Estimated by a model fitted to DFT

According to estimated HSE06, a substitutional iron impurity at the aluminum site paired with a substitutional beryllium impurity at the aluminum site (FeAl–BeAl) in AlN has an E_bind (positive if bound) for (Be(Al)–Fe(Al))⁺ from Be(Al)⁰ + Fe(Al)⁺ of 0.14 eV. According to ML-HSE06, interstitial oxygen paired with a substitutional carbon impurity at the zinc site (Oᵢ–C(Zn)) in zincblende ZnS (remark: shallow levels aren't counted) has an E(2+/0) - E_VBM of 0.99 eV. At the ML-HSE06 level, interstitial manganese paired with a substitutional nitrogen impurity at the oxygen site (Mnᵢ–N(O)) in monoclinic HfO₂ (P2₁/c) shows an E_bind (positive if bound) for (N(O)–Mnᵢ)⁷⁺ from N(O)³⁺ + Mnᵢ⁴⁺ of -1.62 eV. According to ML-predicted HSE06, a substitutional magnesium impurity at the gallium site paired with a substitutional bromine impurity at the oxygen site (MgGa–BrO) in monoclinic Ga₂O₃ has an E_bind (positive if bound) for neutral defects of 4 eV. According to ML-HSE06, a substitutional nitrogen impurity at the oxygen site paired with a substitutional fluorine impurity at the oxygen site (NO–FO) in ZnO (remark: shallow levels aren't counted) has an E(+/0) - E_VBM of 0.9 eV. According to estimated HSE06, a substitutional lanthanum impurity at the hafnium site paired with a substitutional gallium impurity at the zirconium site (LaHf–GaZr) in ZrHfO₄ (Pc) (alloy in an ordered configuration) has an E_bind (positive if bound) for (Ga(Zr)–La(Hf))²⁻ from Ga(Zr)⁻ + La(Hf)⁻ of 0.13 eV. According to ML-estimated HSE06, vanadium (V, which isn't a vacancy) on Si's site next to interstitial Co in 4H-SiC (P63mc) has an E_bind (positive if bound) for (vanadium(Si)–Coᵢ)²⁺ from vanadium(Si)⁺ + Coᵢ⁺ of 0.35 eV. At the surrogate HSE06 level, a substitutional gallium impurity at the aluminum site paired with a substitutional iron impurity at the aluminum site (GaAl–FeAl) in corundum (Al₂O₃) shows an E_bind (positive if bound) for (Fe(Al)–Ga(Al))⁻ from Fe(Al)⁻ + Ga(Al)⁰ of 0.02 eV. According to ML-HSE06, Ti on B's site next to a vacancy of N in BN (F-43m) has an E_bind (positive if bound) for EF at midgap of 1.95 eV. According to estimated HSE06, a substitutional tin impurity at the silicon site paired with a substitutional palladium impurity at the silicon site (SnSi–PdSi) in zincblende SiGe (F-43m) (alloy in an ordered configuration) (remark: shallow levels aren't counted) has an E(+/0) - E_VBM of 0.1 eV. According to estimated HSE06, interstitial lithium paired with a substitutional germanium impurity at the titanium site (Liᵢ–Ge(Ti)) in rutile (TiO₂) has an E_bind (positive if bound) for EF at midgap of 0.03 eV. At the ML-estimated r2SCAN level, N migration by the interstitial mechanism in GeO2 (P3121) (α-quartz, charge -3) shows a migration barrier of 1.65 eV. According to ML-predicted HSE06, interstitial vanadium paired with a substitutional hafnium impurity at the yttrium site in cubic Y₂O₃ (remark: shallow levels aren't counted) has an E(0/-) - E_VBM of 5.19 eV. According to estimated HSE06, a substitutional strontium impurity at the aluminum site paired with a substitutional beryllium impurity at the lanthanum site (SrAl–BeLa) in rhombohedral AlLaO₃ has an E_bind (positive if bound) for (Be(La)–Sr(Al))²⁻ from Be(La)⁻ + Sr(Al)⁻ of 0.81 eV. At the surrogate HSE06 level, a substitutional phosphorus dopant paired with a substitutional gold dopant (PGe–AuGe) in Ge (remark: shallow levels aren't counted) shows an E(0/-) - E_VBM of 0.44 eV. According to estimated r2SCAN, B migration by the interstitial mechanism in WSe2 (P63/mmc) (bulk 2H, charge -1) has a migration barrier of 1.19 eV. According to surrogate HSE06, interstitial beryllium paired with a substitutional titanium impurity at the lanthanum site (Beᵢ–Ti(La)) in hexagonal La₂O₃ (P-3m1) has an E_bind (positive if bound) for (Ti(La)–Beᵢ)⁰ from Ti(La)⁰ + Beᵢ⁰ of 0.55 eV.